Task: estimate the ML-r2SCAN+rVV10 result for amorphous silicon zirconium oxynitride (Si<sub>0.89</sub>Zr<sub>0.11</sub>O<sub>0.255</sub>N<sub>1.163</sub>) (remark: a learned potential made the glass).
Answer: mean bond length 1.794 Å

Task: estimate the ML-r2SCAN meta-GGA result for a-Fe<sub>0.46</sub>B<sub>0.45</sub>P<sub>0.09</sub> (remark: a learned potential made the glass).
Answer: mean bond length 2.274 Å

Task: estimate the ML-r2SCAN+rVV10 result for amorphous As11Ge17Se50Te22 (remark: a learned potential made the glass).
Answer: mean bond length 2.472 Å

Task: estimate the ML-r2SCAN+rVV10 result for a-Ti<sub>0.56</sub>Nb<sub>0.36</sub>Zr<sub>0.08</sub>O<sub>2.18</sub> (remark: a learned potential made the glass).
Answer: mean bond length 1.966 Å

Q: What does ML-r2SCAN+rVV10 give for a-Hf<sub>0.42</sub>Y<sub>0.33</sub>Zr<sub>0.25</sub>O<sub>1.84</sub> (remark: a learned potential made the glass)?
A: The mean bond length is 2.181 Å.

Task: estimate the ML-r2SCAN meta-GGA result for Fe<sub>0.71</sub>Si<sub>0.21</sub>B<sub>0.08</sub> metallic glass (remark: a learned potential made the glass).
Answer: mean bond length 2.523 Å

Task: estimate the ML-r2SCAN+rVV10 result for amorphous Sb58Ga24In18 oxide (remark: a learned potential made the glass).
Answer: mean bond length 2.009 Å

Task: estimate the ML-r2SCAN+rVV10 result for amorphous Li34S50Se16 (remark: a learned potential made the glass).
Answer: mean bond length 2.322 Å

Q: What does ML-r2SCAN+rVV10 give for amorphous P37Hf27Ge26Fe10 oxide (remark: a learned potential made the glass)?
A: The mean bond length is 1.842 Å.

Task: estimate the ML-r2SCAN+rVV10 result for a-Te<sub>0.54</sub>Sb<sub>0.27</sub>Se<sub>0.19</sub> (remark: a learned potential made the glass).
Answer: mean bond length 2.811 Å

Q: What does ML-r2SCAN+rVV10 give for a-S<sub>0.39</sub>Se<sub>0.24</sub>Te<sub>0.2</sub>As<sub>0.17</sub> (remark: a learned potential made the glass)?
A: The mean bond length is 2.386 Å.

Q: What does ML-r2SCAN+rVV10 give for a-La<sub>0.36</sub>Ta<sub>0.33</sub>Ge<sub>0.2</sub>Ti<sub>0.11</sub>O<sub>1.98</sub> (remark: a learned potential made the glass)?
A: The mean bond length is 2.185 Å.

Q: What does ML-r2SCAN+rVV10 give for a-Hf<sub>0.49</sub>Ti<sub>0.31</sub>Al<sub>0.2</sub>O<sub>1.9</sub> (remark: a learned potential made the glass)?
A: The mean bond length is 2.013 Å.

Task: estimate the ML-r2SCAN+rVV10 result for amorphous Zn54Sn33Zr13 oxide (remark: a learned potential made the glass).
Answer: mean bond length 2.045 Å

Task: estimate the ML-r2SCAN+rVV10 result for amorphous Nb87La13 oxide (remark: a learned potential made the glass).
Answer: mean bond length 2.054 Å

Q: What does ML-r2SCAN+rVV10 give for a-In<sub>0.62</sub>Sn<sub>0.21</sub>Al<sub>0.17</sub>O<sub>1.6</sub> (remark: a learned potential made the glass)?
A: The mean bond length is 2.088 Å.

Task: estimate the ML-r2SCAN+rVV10 result for a-Hf<sub>0.77</sub>Zr<sub>0.15</sub>Al<sub>0.08</sub>O<sub>x</sub> (remark: a learned potential made the glass).
Answer: mean bond length 2.092 Å

Task: estimate the ML-r2SCAN+rVV10 result for amorphous silicon calcium boron oxynitride (Si<sub>0.42</sub>Ca<sub>0.35</sub>B<sub>0.23</sub>O<sub>0.556</sub>N<sub>0.653</sub>) (remark: a learned potential made the glass).
Answer: mean bond length 2.020 Å

Q: What does ML-r2SCAN+rVV10 give for a-Zn<sub>0.95</sub>Al<sub>0.05</sub>O<sub>x</sub> (remark: a learned potential made the glass)?
A: The mean bond length is 1.970 Å.

Task: estimate the ML-r2SCAN+rVV10 result for amorphous hafnium strontium oxynitride (Hf<sub>0.75</sub>Sr<sub>0.25</sub>O<sub>0.7</sub>N<sub>0.7</sub>) (remark: a learned potential made the glass).
Answer: mean bond length 2.255 Å

Q: What does ML-r2SCAN+rVV10 give for a-Se<sub>0.76</sub>Ga<sub>0.19</sub>P<sub>0.05</sub> (remark: a learned potential made the glass)?
A: The mean bond length is 2.388 Å.

Q: What does ML-r2SCAN+rVV10 give for a-Si<sub>0.48</sub>Ge<sub>0.36</sub>Al<sub>0.16</sub>O<sub>1.92</sub> (remark: a learned potential made the glass)?
A: The mean bond length is 1.685 Å.

Task: estimate the ML-r2SCAN+rVV10 result for amorphous Zn58Ga29In13 oxide (remark: a learned potential made the glass).
Answer: mean bond length 1.982 Å

Q: What does ML-r2SCAN+rVV10 give for amorphous bismuth zirconium boron oxynitride (Bi<sub>0.71</sub>Zr<sub>0.25</sub>B<sub>0.04</sub>O<sub>0.65</sub>N<sub>0.65</sub>) (remark: a learned potential made the glass)?
A: The mean bond length is 2.289 Å.

Q: What does ML-r2SCAN+rVV10 give for a-Se<sub>0.42</sub>Ge<sub>0.38</sub>Te<sub>0.2</sub> (remark: a learned potential made the glass)?
A: The mean bond length is 2.483 Å.

Q: What does ML-r2SCAN+rVV10 give for a-Ga<sub>0.7</sub>Zn<sub>0.18</sub>Ge<sub>0.12</sub>O<sub>1.47</sub> (remark: a learned potential made the glass)?
A: The mean bond length is 1.896 Å.

Task: estimate the ML-r2SCAN+rVV10 result for a-Hf<sub>0.54</sub>B<sub>0.35</sub>Si<sub>0.11</sub>O<sub>1.82</sub> (remark: a learned potential made the glass).
Answer: mean bond length 1.908 Å

Q: What does ML-r2SCAN+rVV10 give for a-La<sub>0.51</sub>Zn<sub>0.49</sub>O<sub>1.25</sub> (remark: a learned potential made the glass)?
A: The mean bond length is 2.283 Å.

Q: What does ML-r2SCAN+rVV10 give for amorphous B52Si33Al15 oxide (remark: a learned potential made the glass)?
A: The mean bond length is 1.522 Å.

Task: estimate the ML-r2SCAN+rVV10 result for a-Si<sub>0.65</sub>Al<sub>0.18</sub>Mg<sub>0.17</sub>O<sub>1.74</sub> (remark: a learned potential made the glass).
Answer: mean bond length 1.728 Å

Q: What does ML-r2SCAN+rVV10 give for amorphous As53Co28Ge19 oxide (remark: a learned potential made the glass)?
A: The mean bond length is 1.818 Å.

Task: estimate the ML-r2SCAN+rVV10 result for amorphous bismuth silicon oxynitride (Bi<sub>0.65</sub>Si<sub>0.35</sub>O<sub>0.702</sub>N<sub>0.648</sub>) (remark: a learned potential made the glass).
Answer: mean bond length 2.183 Å